compound  space group  system  functional  result
N dissolved in W at 700 K  -  -  ML-DFT-r2SCAN  Gibbs energy of GB segregation -2.81 eV
CoRu7  Im-3m  Co_Ru + Ru_Co antisite pair, charge: 0  ML-DFT-r2SCAN  formation energy of a pair of neighbouring anti-site defects -0.21 eV